# Properties predicted by machine learning

Mg5Au2Cu in Pbam / ML-DFT (r2SCAN) / predicted energy gap: 0.0 eV
Mg3BiSb in P3m1, at 300 K / ML-r2SCAN+rVV10 / isotopically pure lattice thermal conductivity: 1.1 W/m-K
RbTi<sub>3</sub>O<sub>6</sub>F (10-11) surface in R-3, No. 148, from the bulk band edges / ML-hybrid DFT (HSE06) / ionization potential: 7.6 eV
largely disordered Hf<sub>3</sub>La deposited on HfO<sub>2</sub>, with 7 interfacial O atoms per nm² / ML-DFT (r2SCAN) (remark: a learned potential made the glass) / rigid work of separation: 3.3 J/m²
Sr<sub>3</sub>CaMg<sub>2</sub>C<sub>3</sub> in P2<sub>1</sub>/c, No. 14 / ML-DFT (r2SCAN) / predicted energy gap: 0.0 eV
β-Al<sub>0.25</sub>In<sub>0.25</sub>Ga<sub>1.5</sub>O<sub>3</sub>/β-AlGaO<sub>3</sub> heterojunction grown on β-Al<sub>1.5</sub>In<sub>0.5</sub>O<sub>3</sub>(010) / an ML model of a dielectric-dependent hybrid+SOC (remark: this method failed a lab check) / VBO (β-Al<sub>0.25</sub>In<sub>0.25</sub>Ga<sub>1.5</sub>O<sub>3</sub> relative to β-AlGaO<sub>3</sub>): 0.0 eV
La4In3SnPd13 in Pnma / ML-DFT (PBEsol) / predicted energy gap: 0.0 eV
Ba<sub>7</sub>Ru<sub>16</sub>VO<sub>48</sub> in P31m, No. 157 / ML-r2SCAN+U / CBM effective mass: 12 m0